Estimates, from a fitted model

Table. ML-estimated refractive index.
Y2H4O5: 1.78
Ba<sub>2</sub>WRuO<sub>7</sub>: 2.36
Dy<sub>2</sub>HgS<sub>4</sub>: 2.54
Na<sub>3</sub>Rb<sub>3</sub>Al<sub>2</sub>F<sub>12</sub>: 1.37
Cs3HgCl5: 1.63
NaInTe<sub>3</sub>O<sub>8</sub>: 1.98
SrLaBiO<sub>4</sub>: 2.22
NbNdO<sub>3.3</sub>S<sub>0.7</sub>: 2.32
K<sub>3</sub>Rb<sub>3</sub>Al<sub>2</sub>F<sub>12</sub>: 1.37
Ca3MgGe2O8 (space group P21/c): 1.75
RbY(WO4)2: 2.03
InAs<sub>0.94</sub>Sb<sub>0.06</sub>: 3.56
Pb<sub>0.8</sub>Sr<sub>0.2</sub>Se: 4.37
CsTiVO5 (space group Pna21): 2.05
Na<sub>5</sub>YSi<sub>2</sub>Se<sub>8</sub>: 2.22
Mn<sub>2</sub>H<sub>8</sub>S<sub>3</sub>Br<sub>2</sub>O<sub>12</sub>: 1.61
SrFePO: 3.48
Yb<sub>0.94</sub>Eu<sub>0.06</sub>Br<sub>3</sub>: 1.88
Cs7CuBi2Cl15: 1.69
Cs<sub>1.9</sub>Rb<sub>0.1</sub>Ca<sub>2</sub>Be<sub>3</sub>Cl<sub>12</sub>: 1.60
Y<sub>0.8</sub>Lu<sub>0.2</sub>CuO<sub>3</sub>: 2.66
CaAl<sub>2</sub>Si<sub>2</sub>PbO<sub>9</sub>: 1.74
Er<sub>2</sub>Cr<sub>3</sub>H<sub>2</sub>S<sub>2</sub>O<sub>17</sub>: 1.88
Cd<sub>0.83</sub>Ga<sub>0.17</sub>O: 2.27